Surrogate-model predictions

Crystal  Space group  Case  Method  Result
wurtzite AlN  #186  native N interstitial next to Al on the N site (N_i–Al_N)  ML-estimated HSE06 hybrid DFT  binding energy (> 0 is attractive) for E_F at the CBM 0.21 eV
2H-WS2  #194  H at an interstitial site next to a Hf atom occupying a W lattice site (H_i–Hf_W)  ML-predicted HSE06 hybrid DFT  binding energy (> 0 is attractive) for E_F at the CBM 0.68 eV
wurtzite ZnO  P63mc  C on Zn's site next to a vacancy of Zn  ML-estimated HSE06 hybrid DFT  binding energy (> 0 is attractive) for E_F at the CBM 2.2 eV
bixbyite In2O3  #206  Ti atom occupying an In lattice site next to a Se atom occupying an O lattice site (Ti_In–Se_O)  ML-estimated HSE06 hybrid DFT  binding energy (> 0 is attractive) for neutral defects 0.14 eV